KZnRhF6 (P-31c), at 300 K by ML-r2SCAN => lattice thermal conductivity κ_pure of isotopically pure material 2.00 W/(m·K)
Ru(0001) on ReB2(10−10) (rhenium diboride structure) by ML-r²SCAN+rVV10 (remark: this method failed a lab check) => reversible work per unit area to separate the interface into two free surfaces 5.32 J m⁻²
1L SnSe2/Cd(10-10) interface by ML-r²SCAN+rVV10 => ideal work of separation (unrelaxed) 0.66 J m⁻²
Re4GaC2 (0001) (R-3m) by ML-RPBE => Ead of N using RPBE -0.48 eV
CdPb2Sb2 (R-3m) by ML-r²SCAN+rVV10 => B0 44.3 GPa
Zn2TeSe (R3m), F replacing Se (FSe) by ML-HSE06 (remark: further charges may be stable) => charge-state transition level (0/-1) referenced to the VBM 1.20 eV
β-Ga1.75Al0.25O3–β-Al1.25In0.25Ga0.5O3 heterointerface on a (−201) β-Al0.5In0.25Ga1.25O3 substrate by an ML model of a dielectric-dependent hybrid with spin–orbit coupling (remark: this method failed a lab check) => valence band offset Ev(first layer) − Ev(second layer) 0.13 eV
CuZnP4O12 (C2/c) by ML-r2SCAN => effective mass of electrons 29 m₀
InAl3 (0001) (P63/mmc) by ML-r2SCAN => work function 4.05 eV
YPt2RhAl (I-4m2) by ML-r2SCAN => ΔEf -1.03 eV atom⁻¹
Pnma LaScO3(100) on a F-43m BN(110) substrate by ML-r²SCAN+rVV10 with HSE06 band edges => valence band offset Ev(film) − Ev(substrate) -1.43 eV
TiCuH (111) (P4/nmm) by ML-r²SCAN+rVV10 => surface energy σ 2.05 J m⁻²